Machine-learning estimates, not calculations

| formula | functional | remark | ideal work of separation [J/m2] |
|---|---|---|---|
| SrNbO3(010) [Pnma] on top of Mg3NF3(100) [Pm-3m] | ML-estimated r²SCAN+rVV10 | this method failed a lab check: work of separation | 2.91 |
| Fm-3m Ag(100) on I-42m V3S(100) | ML-estimated r²SCAN+rVV10 | - | 2.04 |
| B6P(01-12) [R-3m] on top of LaYO3(110) [Pnma] | ML-estimated r²SCAN+rVV10 | - | 1.81 |
| Fm-3m Pd(110) on Pm-3m TiIr3(100) | ML-estimated r²SCAN+rVV10 | - | 4.67 |
| FePd(101) [P4/mmm] on top of Si2N2O(100) [Cmc21] | ML-estimated r²SCAN+rVV10 | this method failed a lab check: work of separation | 2.61 |
| HoRh(110) [Pm-3m] on top of Ta2Te3(20-1) [C2/m] | ML-estimated r²SCAN+rVV10 | - | 1.42 |
| P63/mmc VP(10-10) on Cmcm Fe3Al2Si4(001) | ML-estimated r²SCAN+rVV10 | - | 3.41 |
| MoC(10-10) [P-6m2] on top of TaC(100) [Fm-3m] | ML-estimated r²SCAN+rVV10 | - | 2.89 |